For comparison, Na3VSe4 has an ML-estimated highest zone-center phonon frequency of 354 cm-1.
The room-temperature ML-estimated maximum zone-centre phonon frequency of CsKF3 is 336 cm-1.
The room-temperature ML-estimated highest phonon frequency of Tc2Hg2O7 (Fd-3m) comes to 806 cm⁻¹.
For NaLiMoO4: ML-estimated highest optical phonon frequency ≈ 951 cm⁻¹
Furthermore, BeSiAg2O4 exhibits an ML-estimated highest phonon frequency of 1000 cm⁻¹.
Lab notebook, p. 12: YbMn2P2, ML-estimated highest phonon frequency = 333 cm⁻¹